At the ML-r2SCAN level, Li2SiB3 in No. 166 shows an estimated band gap of 1.3 eV. At the ML model of a dielectric-dependent hybrid + spin-orbit coupling level, a β-In0.5Al0.5GaO3/β-AlGaO3 heterostructure (substrate: β-Al0.5Ga1.5O3(010)) (remark: this method failed a lab check) shows an electron barrier from the first layer into the second of 1.3 eV. At the ML-r²SCAN with HSE06 band edges level, CdS (0001) covered by RuSb (remark: this method failed a lab check) shows an electron barrier of 0.2 eV. At the ML-BEEF-vdW, on RPBE's structures level, the (101) surface plane of MoTc6Ge in No. 123 shows an adsorption energy of OOH by BEEF-vdW of 2.5 eV. At the ML-HSE06 + spin-orbit coupling level, In0.375Al0.625P/ZnTe on InP(001) (remark: this method failed a lab check) shows a hole barrier from the first layer into the second of -0.6 eV. At the ML-r2SCAN level, Y3HfTa4Nb4Co3 in No. 12 shows a shear modulus of 46 GPa. At the ML-r2SCAN level, Li6OsO6 in No. 148 shows a hole mass of 6 m_e. At the ML-r²SCAN+rVV10 level, NiAl (110) on TaB (101) (remark: this method failed a lab check) shows a work of separation of 3.6 J/m².